Estimated by a model fitted to DFT

Q: What does estimated HSE06 give for Sr on Hf's site next to interstitial K in HfZrO4 (Pc) (an ordered alloy)?
A: The binding energy for E_F pinned at mid-gap is 0.53 eV.

Q: What does estimated HSE06 give for a single Li interstitial with H at an interstitial site as its nearest neighbour in monoclinic ZrO2?
A: The binding energy (Fermi level at the host's own trapped hole's level) is -0.04 eV.

Q: What does ML-HSE06 give for the nearest-neighbour configuration of Ge on the C sublattice and the Be-on-C substitution in 4H-SiC (P63mc)?
A: The binding energy (positive if they attract) (Be_C(+1) + Ge_C(+1) → Be_C–Ge_C(+2)) is 1.2 eV.

Q: What does ML-HSE06 give for the F_Si-N_Si pair in diamond cubic Si (Fd-3m)?
A: The binding energy (positive if they attract) (Fermi level at mid-gap) is 3.1 eV.

Q: What does ML-predicted HSE06 give for P on O's site next to interstitial F in o-HfO2 (Pca21)?
A: The binding energy of the +2 complex is 1.89 eV.

Task: estimate the ML-predicted HSE06 result for Al at a site normally held by Ga with substitutional Fe on the Ga site as its nearest neighbour in zinc-blende GaAs (F-43m).
Answer: E_B (neutral) 0.03 eV

Q: What does ML-estimated HSE06 give for Ta on Al's site next to Zr on Al's site in corundum (Al2O3)?
A: The binding energy (attraction positive) for Ta_Al(-1) + Zr_Al(-1) → Ta_Al–Zr_Al(-2) is 2.07 eV.

Task: estimate the estimated HSE06 result for a nearest-neighbor pair of Mg at a Zn site and Fe at an In site in InGaZnO4 (P2/m) (an ordered alloy).
Answer: charge-neutral pair binding energy 0 eV

Task: estimate the ML-predicted HSE06 result for the C_Ga-Y_Ga pair in α-GaN.
Answer: binding energy of the complex formed via C_Ga(+1) + Y_Ga(0) → C_Ga–Y_Ga(+1) 0.6 eV

Task: estimate the surrogate HSE06 result for S at an O site beside Ge at a Zn site in wurtzite ZnO.
Answer: binding energy (positive if they attract) (Ge_Zn(+1) + S_O(0) → Ge_Zn–S_O(+1)) 0.02 eV

Q: What does surrogate HSE06 give for one C atom in place of a host N atom directly beside a single Cu interstitial in cubic BN?
A: The binding energy, neutral complex from neutral partners is 5.39 eV.

Q: What does surrogate HSE06 give for the nearest-neighbour configuration of one Mg atom in place of a host Ga atom and a single Ni interstitial in monoclinic Ga2O3?
A: The binding energy (Fermi level at the host's own trapped hole's level) is 0.49 eV.

Q: What does ML-predicted HSE06 give for the first-neighbour pair formed by a single Sn atom replacing Si and C substituting for Si in SiGe, ordered as zinc blende (the real alloy is random)?
A: The binding energy for E_F pinned at mid-gap is 0.15 eV.

Task: estimate the ML-HSE06 result for tellurium substituting for germanium beside arsenic on the germanium site in diamond-cubic Ge (Fd-3m).
Answer: binding energy (positive if they attract) (As_Ge(+1) + Te_Ge(+2) + 2 e⁻ → As_Ge–Te_Ge(+1)) 0.29 eV

Task: estimate the estimated HSE06 result for Mg on C's site next to interstitial N in cubic diamond (C).
Answer: charge-neutral pair binding energy 4.26 eV

Task: estimate the surrogate HSE06 result for the Fe_i defect directly beside an interstitial Na atom in zinc-blende GaSb.
Answer: binding energy when E_F lies at mid-gap 0.13 eV